amorphous Al66La34 oxynitride with 22% N by ML-r2SCAN with HSE06's shift (remark: a learned potential made the glass; this method failed a lab check) -> estimated optical band gap (Tauc) 4.36 eV
Cd3TeS2 [No. 43], Br dopant on a Te site (BrTe) by ML-hybrid DFT (HSE06) (remark: further charges may be stable) -> trap level Et − Ev (0/+1) 1.69 eV
PaCo3 intermetallic [No. 221], (110) slab by ML-RPBE -> RPBE adsorption energy of O -1.27 eV
PdGe on InP(001) by ML-r2SCAN with HSE06 band edges (remark: this method failed a lab check) -> n-type Schottky barrier 0.44 eV
Al2CrTh4N7 [Immm], (017) surface by ML-r2SCAN+rVV10 -> work function 3.09 eV
In0.1875Ga0.8125As0.875P0.125–Al0.625Ga0.375As0.5625P0.4375 heterointerface (substrate: AlAs(001)) by ML-HSE06 + spin-orbit coupling (remark: this method failed a lab check) -> Ev(first layer) - Ev(second layer) 0.48 eV
strontium calcium manganese phosphide SrCaMn12P7 [No. 65] by ML-DFT (r2SCAN) -> ΔHf -0.66 eV/atom
BeIn2SiAs4 [No. 82] by an ML model of an optimally tuned hybrid with spin-orbit coupling -> estimated energy band gap 1.49 eV
caesium guanidinate(001) slab [No. 62] by ML-r2SCAN+rVV10 -> γ_surf 0.27 J m-2
Mg3WN4 [Pmn21], (010) surface, from the bulk band edges by ML-hybrid DFT (HSE06) -> E_vac − E_VBM 5.68 eV
zinc arsenide Zn7As [No. 225] by ML-DFT (r2SCAN) -> estimated energy band gap 0.00 eV
RbCu2GeB2S6 [No. 147] by ML-HSEsol -> estimated energy band gap 1.22 eV